crystal	space group	theory	result
Bi₄CoF	P-6m2	ML-r²SCAN	reflectance (450 nm) 59.3 %
Ge₃HfIr₃Sc₂	Amm2	ML-r²SCAN	cohesive energy 6.29 eV/atom
BiMn₂Se₅Y	Cmcm	ML-r2SCAN+rVV10	magnetisation 0.001 T
Br₃CdK	P6₃/mmc	ML-HSE	electronic polarisability 15.8 Å³ per formula unit
O₆RhSrTe	P-6c2	ML-r²SCAN	electron polaron binding 151 meV
WMn2Fe2Ge	Amm2	ML-r²SCAN	absorption of a small sphere in water (400 to 700 nm) 11.4 μm²/μm³
Ca₂GePt₃Rb₂Se₈	R-3	ML-r2SCAN+rVV10	estimated least direct gap with spin-orbit coupling 1.34 eV
IrPdV₆	Pm-3	ML-r²SCAN	rms Fermi velocity 2.21 ×10⁵ m/s
NbRh₃TaZr	P2₁/m	ML-r²SCAN	interband ε2 (2 eV) 25.5
InWCo2	Immm	ML-r²SCAN	Young's modulus 190 GPa
CaS(100)/HgCdTe₂(100) [zincblende (110)] interface	-	ML-r2SCAN+rVV10	interface dipole -0.87 eV
Ag₂CsNbSe₄	I222	ML-r²SCAN	magnetic moment 0.000 μB per atom